| crystal | space group | theory | remark | result |
|---|---|---|---|---|
| amorphous Zr38Hf35Ge27 oxynitride with 42% N | - | ML-DFT (r2SCAN) | a learned potential made the glass | ε(0) 21.8 |
| BaAl9Bi2Sb7Te | #160 | ML-DFT (r2SCAN) | - | conduction-band effective mass 0.33 m0 |
| CsCaFeSb2Se2O6 | #61 | ML-DFT (r2SCAN) | - | shear modulus G 19.4 GPa |
| film of MgAg (100) [Pm-3m] on Sc4C3 (100) [I-43d] | - | ML-r2SCAN+rVV10 with HSE06 band edges | this method failed a lab check | Schottky barrier Φn 0.63 eV |
| Ti3SBr7 | #156 | ML-r2SCAN+U+rVV10 and PBEsol+U | - | clamped-ion dielectric permittivity ε(∞) 5.25 |
| a-Al2O3 with a crystalline Ru3Pt overlayer | - | ML-DFT (r2SCAN) | a learned potential made the glass; this method failed a lab check | metal gate effective work function 5.09 eV |
| Sc2Mo4Al3C3(001) slab | #63 | ML-DFT (r2SCAN) | - | DFT-r2SCAN adsorption energy of atomic nitrogen -2.15 eV |
| As16H2O6N16Se18S2 | #2 | ML-r2SCAN+D4 | - | shear modulus G 8.5 GPa |
| amorphous B47Mo32W15Al6 | - | ML-DFT (r2SCAN) | a learned potential made the glass | energy of formation from the elements -0.07 eV atom⁻¹ |
| RaRuO4 | #2 | ML-r2SCAN and HSE06 | - | total (electronic + ionic) dielectric constant 11.6 |
| Fe57B43 glass (at.%, 1.716 g/cc) | - | ML-r2SCAN+rVV10 | a learned potential made the glass | energy of formation from the elements 0.08 eV atom⁻¹ |
| ZrGe2 on top of diamond (001) | - | ML-DFT (r2SCAN) | - | interfacial energy 3.31 J m-2 |